Mg6Mn2In2PN9 [P21/m]
functional: ML-r2SCAN+rVV10
formation energy: -0.74 eV/atom

Ra2CaAg2Br8 [C2]
functional: ML-r2SCAN meta-GGA
hole mass: 2.48 m_e

Ag3Cu3P2S8 [P1], Se_S center, in the growth that favours it most
functional: ML-r2SCAN with HSE06 band edges
remark: further charges may be stable
formation energy with Fermi level in mid gap: -0.01 eV

(221)-oriented Ta3Al2 surface [P4/mbm]
functional: ML-r2SCAN meta-GGA
work function: 4.40 eV

(001)-oriented ordered Ge0.5Si0.5Se2 surface [I222], from the bulk band edges
functional: ML-HSE06 hybrid DFT
ionization potential: 6.26 eV

CuAu(101) on BiOCl(001) (matlockite structure)
functional: ML-r2SCAN+rVV10
remark: this method failed a lab check
work of separation: 0.41 J/m²

Cs2MoI6 [Fm-3m], (211) surface
functional: ML-r2SCAN+rVV10
surface energy: 0.19 J/m2

β-indium(III) sulfide, P_S center, in the growth that favours it most
functional: ML-r2SCAN with HSE06 band edges
remark: further charges may be stable
formation energy with Fermi level in mid gap: 1.24 eV

cubic CsPbBr3(100) with an AlGaAs2(100) [zincblende (110)] overlayer
functional: ML-r2SCAN+rVV10 with HSE06 band edges
valence offset (film less substrate): 0.17 eV

La2TeO6 (lanthanum orthotellurate) [P212121]
functional: ML-r2SCAN meta-GGA
shear modulus: 47.3 GPa

KPaSe3 [Cmcm]
functional: ML-HSEsol
estimated band gap: 1.77 eV

(010)-oriented Si6Te2F12 surface [P21/c]
functional: ML-r2SCAN meta-GGA
surface energy: 0.06 J/m2